{"formula": "Ba2(CO3)3", "sg": "R3", "xc": "ML-r²SCAN+U", "B0 [GPa]": 40.4}
{"formula": "ZrNi3 on GaAs(001)", "xc": "ML-r²SCAN", "specific interfacial energy [J m⁻²]": 0.79}
{"formula": "monoclinic SrCF", "sg": "C2/m", "case": "hydrogen interstitial, at the allowed chemical potentials that minimize its formation energy", "xc": "ML-r²SCAN with HSE06 band edges", "remark": "further charges may be stable", "defect formation energy at mid-gap [eV]": 0.91}
{"formula": "Ca4Y6SBr3N4", "sg": "R-3m", "xc": "ML-r²SCAN+rVV10", "shear modulus of elasticity [GPa]": 43.9}